# A fitted model's guesses for known or invented materials

ML-r2SCAN+U run on CuO2 (No. 84) finished: bulk modulus B0 = 115 GPa
ML-r2SCAN+rVV10 run on B5H5SO (No. 15) finished: hole mass = 4.6 m_0
ML-r2SCAN with HSE06 band edges run on LaV2O6(IO3) (No. 57), substitutional cobalt on the vanadium site (remark: further charges may be stable) finished: transition level ε(+/0) measured from the VBM = 1.21 eV
ML-r2SCAN with hybrid band edges run on interface between Al0.6Zr0.4O1.7 and 1L-WSe2 (remark: a learned potential made the glass; this method failed a lab check) finished: conduction band offset (Al0.6Zr0.4O1.7 minus WSe2) = 1.34 eV
ML-r2SCAN+rVV10 run on Cd4TeSe3 (No. 121), temperature: 300 finished: average lattice thermal conductivity κL at 300 K without isotope scattering (Boltzmann transport equation, r2SCAN) = 3.9 W/m-K
ML-r2SCAN meta-GGA run on Dy2TiS5 (No. 62) finished: hole mass = 0.69 m_0
ML-HSE06 hybrid DFT run on Tl2SnTe3 (No. 62) finished: estimated bandgap = 0.69 eV
ML-r2SCAN meta-GGA run on Y2ZnCd3HgSe8 (No. 6) (remark: without LO-TO splitting) finished: highest phonon wavenumber at q = 0 (without LO–TO splitting) = 234 cm^-1
ML-r2SCAN meta-GGA run on Ba8HfTi7O24 (No. 139) (remark: without LO-TO splitting) finished: highest phonon wavenumber at q = 0 (without LO–TO splitting) = 777 cm^-1
ML-r2SCAN+rVV10 run on orthorhombic YCuS2(100)/tetragonal K2PtCl4(001) junction (remark: this method failed a lab check) finished: work of separation = 0.21 J/m2
ML-r2SCAN+rVV10 run on cubic SrTe(100)/cubic Cu3Au(111) junction (remark: this method failed a lab check) finished: work of separation = 1.12 J/m2
ML-r2SCAN meta-GGA run on BaBe3O4 (No. 190) finished: estimated bandgap = 4.45 eV
ML-HSE06 hybrid DFT run on LiAgIn2Se4 (I-4) finished: estimated bandgap = 1.71 eV
ML-r2SCAN meta-GGA run on LaAl (No. 221), interchange of one La atom and one Al atom, charge: 0 finished: antisite pair formation energy (nearby sites) = 2.39 eV
ML-r2SCAN meta-GGA run on BaSiBi2(20-23) surface (No. 187) finished: surface energy σ = 0.33 J/m2
ML-r2SCAN meta-GGA run on Pd2P5Al (No. 55), neutral vacant palladium site, Pd-rich conditions finished: formation energy E_f = 2.41 eV
an ML model of a dielectric-dependent hybrid + spin-orbit coupling run on Sr0.5Pb0.5Zr0.75Ti0.25O3/LaLuO3 on Ba0.5Ca0.5TiO3(001) (remark: this method failed a lab check) finished: conduction band offset of LaLuO3 with respect to Sr0.5Pb0.5Zr0.75Ti0.25O3 = 2.80 eV
ML-r2SCAN+rVV10 run on interface between Ir(111) and WC-terminated ζ-Fe2N-type W2C(110) (remark: this method failed a lab check) finished: work of separation = 4.91 J/m2
ML-r2SCAN+rVV10 run on 1L-α-In2Se3 (tetrahedral In down)/Ir(100) finished: Wad (unrelaxed) = 2.89 J/m2
ML-r2SCAN+rVV10 run on interface between TiAl(101) and rutile-type OsO2(110) (remark: this method failed a lab check) finished: work of separation = 4.63 J/m2
ML-r2SCAN+rVV10 run on 1L-MoSi2N4/TiS2 finished: Wad (unrelaxed) = 0.29 J/m2
ML-HSE06 hybrid DFT run on amorphous Si0.78La0.14Al0.08O1.646N0.163 (remark: a learned potential made the glass) finished: estimated E_gap (incl. tail states) = 4.99 eV
ML-r2SCAN+rVV10 run on 2L-Mn3Te4 (remark: this method failed a lab check) finished: work of separation = 0.505 J/m2
ML-r2SCAN+rVV10 run on tetragonal Pt3Ge(101)/tetragonal SnF4(001) junction (remark: this method failed a lab check) finished: work of separation = 0.32 J/m2